Estimated by a model fitted to DFT

* Fm-3m LaSb(100) on Fm-3m TiC(100): ML-r2SCAN+rVV10 work of separation 1.13 J m-2
* film of tetragonal Hf$_{2}$Si(211) on trigonal MgBe$_{2}$N$_{2}$(0001): ML-r2SCAN+rVV10 (remark: this method failed a lab check: work of separation) work of separation 1.45 J m-2
* I41/amd YSi2(001) on I4/mmm Gd2BiO2(103): ML-r2SCAN+rVV10 work of separation 1.21 J m-2
* film of B2 SmRh(100) on tetragonal Sr$_{2}$ZnN$_{2}$(001): ML-r2SCAN+rVV10 (remark: this method failed a lab check: work of separation) work of separation 1.79 J m-2
* Fddd TiSi2(001) on F-43m GaAs(111)B: ML-r2SCAN+rVV10 (remark: this method failed a lab check: work of separation) work of separation 1.68 J m-2
* Fm-3m HgPo(100) on Pm-3m Ni3Si(100): ML-r2SCAN+rVV10 work of separation 2.74 J m-2
* P213 RhSi(100) on Pm-3m SmRh(110): ML-r2SCAN+rVV10 work of separation 3.04 J m-2
* film of α-Ga(001) on trigonal Sm$_{2}$O$_{2}$S(01-11): ML-r2SCAN+rVV10 (remark: this method failed a lab check: work of separation) work of separation 0.71 J m-2
* film of cubic Fe(100) on orthorhombic Zn$_{2}$SnO$_{4}$(101) [spinel (111)]: ML-r2SCAN+rVV10 (remark: this method failed a lab check: work of separation) work of separation 1.62 J m-2
* film of β-Ta$_{2}$N(0001) on hexagonal Ta$_{3}$AlC$_{2}$(0001): ML-r2SCAN+rVV10 work of separation 6.3 J m-2
* film of hexagonal HfB$_{2}$(11-20) on rutile-type IrO$_{2}$(101): ML-r2SCAN+rVV10 work of separation 4.05 J m-2
* P-62m TaN(10-11) on Fm-3m LaN(100): ML-r2SCAN+rVV10 (remark: this method failed a lab check: work of separation) work of separation 1.95 J m-2
* film of B2 TbZn(100) on SiO$_{2}$(001) (P4$_{3}$2$_{1}$2): ML-r2SCAN+rVV10 (remark: this method failed a lab check: work of separation) work of separation 3.18 J m-2
* TiN(001) deposited on OsB$_{2}$(210) (ruthenium diboride type): ML-r2SCAN+rVV10 (remark: this method has passed no lab check, and failed one on pairs that react) work of separation 1.72 J m-2
* film of tetragonal Ni$_{3}$P(110) on tetragonal Co$_{2}$B(101): ML-r2SCAN+rVV10 work of separation 3.77 J m-2
* film of β-BaO$_{2}$H$_{2}$(001) on tetragonal CuGaSe$_{2}$(101): ML-r2SCAN+rVV10 work of separation 0.66 J m-2